compound; space group; functional; DOS at the Fermi level (SOC included) [per eV per atom]
In5AlCa; C2/m; ML-r2SCAN; 0.406
Sn4PtIn3; P4/mmm; ML-r2SCAN; 0.438
Sn2Al3AgPt3; P-62m; ML-r2SCAN; 0.282
Ni9Mg2As; P4/mmm; ML-r2SCAN; 0.65
Sn6Ni6Tb; P6/mmm; ML-r2SCAN; 0.447
Ir2BaO6; P-31m; ML-r2SCAN; 0.191
Pr2Co10Sb4Os3Rh3; P1; ML-r2SCAN; 0.575
Ti2BiSe6; C2/m; ML-r²SCAN+rVV10; 0.287